Machine-learning estimates:

Within ML-r²SCAN+rVV10, Ba4La3YBi8 (R-3m) is found to have an interband contribution to ε_2 at 0.5 eV of 14. Sc2Ni6Rh (R-3m) was studied in ML-r2SCAN, where its imaginary part of the dielectric constant at a wavelength of 633 nm equals 25. Sc3GaIn4 (C2/m) was studied in ML-r2SCAN, where its mean atomic volume equals 22 Å³/atom. Within ML-r²SCAN+rVV10, Sc4YS5 (I4/m) is found to have a total DOS at the Fermi energy of 0.51 per eV per atom. Within ML-r2SCAN, BaSrCaCd3F12 (I-42d) is found to have an estimated a_V (lowest direct gap) of -3.9 eV. Hf2CO (R-3m) was studied in ML-r2SCAN, where its elastic modulus (E) equals 325 GPa. Within ML-r2SCAN, the LaKW2O8(001) surface (C2/m) is found to have an estimated forbidden gap width at the crystal surface of 4.1 eV. Y5Ge4Au (I4mm) was studied in ML-r2SCAN, where its imaginary part of the dielectric constant at a wavelength of 633 nm equals 18. FrKCaMgAs2 (P2/c) was studied in ML-r²SCAN+rVV10, where its spacing of the two lowest CBs equals 0.7 eV. Within ML-r2SCAN, Co2(CH2)3 (R-3c) is found to have a Fröhlich coupling constant α for holes of 1.0. Hf2Mn6Cu3Pt14Rh (Pc) was studied in ML-r2SCAN, where its intensity reflection coefficient at 550 nm equals 57 %. Within ML-r²SCAN shifted to the HSE06 gap, YAuSeS3 (Cmcm) is found to have a n at 589 nm of 3.3.